Surrogate-model predictions

Zr₅Al₃C(101̄0)/Hf₅Ge₃(101̄0) junction | ML-predicted r2SCAN+rVV10 | interfacial work of separation 4.2 J m-2
CoAl(110)/Nd(0001) junction | ML-predicted r2SCAN+rVV10 | interfacial work of separation 3.1 J m-2
Pt₂B(0001)/CuAl₂(101) junction | ML-predicted r2SCAN+rVV10 | interfacial work of separation 3.8 J m-2
Pt₃Ge(112)/GeSe(001) junction | ML-predicted r2SCAN+rVV10 (remark: this method failed a lab check: work of separation) | interfacial work of separation 1.2 J m-2
Nb₃Al₂C(100)/VNi₃(001) junction | ML-predicted r2SCAN+rVV10 | interfacial work of separation 4.7 J m-2
TlAgTe(001)/GaAsO₄(0001) junction | ML-predicted r2SCAN+rVV10 | interfacial work of separation 1 J m-2
IrO₂(110)/Mo₂GaC(101̄0) junction | ML-predicted r2SCAN+rVV10 | interfacial work of separation 2.4 J m-2
Pm-3m BaSnO3(100) on P-4m2 HgCdTe2(001) [zincblende (100)] | ML-predicted r2SCAN+rVV10 | interfacial work of separation 0.5 J m-2
ScGe(111)/Ca₃Ti₂O₇(100) junction | ML-predicted r2SCAN+rVV10 (remark: this method failed a lab check: work of separation) | interfacial work of separation 1 J m-2
MoP(0001)/Ni₃Si(111) junction | ML-predicted r2SCAN+rVV10 | interfacial work of separation 4.8 J m-2
Fm-3m TbAs(100) on P21/c Ag2SiS3(001) | ML-predicted r2SCAN+rVV10 (remark: this method failed a lab check: work of separation) | interfacial work of separation 0.7 J m-2
Ta₂Se(001)/Mo₅Si₃(110) junction | ML-predicted r2SCAN+rVV10 | interfacial work of separation 1.3 J m-2